Values estimated by a neural network for real and hypothetical materials (not simulated directly).

* InMn2CuS4 in I-42m: ML-r²SCAN shifted to the HSE06 gap n(E ⊥ c) at 589 nm 2.66
* Li2CoPO4F in Pnma: ML-r²SCAN+U lowest energy among non-FM spin configurations, referenced to FM -3 meV per magnetic atom
* Sn6Ag10Al4Y6Ba in C2/m: ML-DFT (r2SCAN) B/G 1.84
* In6Al2Mg3Si3N14 in P2_1/c: ML-r²SCAN shifted to the HSE06 gap refractive index n_c at 589 nm 2.33
* Zn14Si15Ge2As23P7 in P-1: ML-hybrid DFT (HSE06) Δn 0.076
* InBaSi in P6_3/mmc: ML-DFT (r2SCAN) R at λ = 450 nm 42.7 %
* IrKNaF6 in P-31c: ML-r²SCAN shifted to the HSE06 gap ideal solar cell efficiency η (thickness L = 0.5 μm, direct absorption) 2.1 %
* MgPd2Mo3 in P4/mmm: ML-DFT (r2SCAN) smallest intraband plasma frequency 3.25 eV